Estimates, from a fitted model

The ML-estimated Debye θ of VTe3Ge lies near 206 K.

Moreover, Cr₀.₀₁Ni₀.₉₉Se has an ML-estimated bulk modulus of 86 GPa.

The ML-estimated average volume per atom shown by LiCrI₄O₁₂ is 13.73 Å³.

Here we consider Ce₅O₂Br₉, which has an ML-estimated volume per atom of 29 Å³ per atom.

Likewise, Sb₂O [C2/c] possesses an ML-estimated formation enthalpy of -0.71 eV per atom.

Ca₃CuTa₂O₉; ML-estimated highest optical phonon frequency; 860 cm⁻¹

The ML-estimated thermal conductivity λ of LaGa [Pnma] is roughly 3.45 W/(m K).

For LiTl₉TeW₂O₁₄, the room-temperature ML-estimated energy gap is 2.99 eV.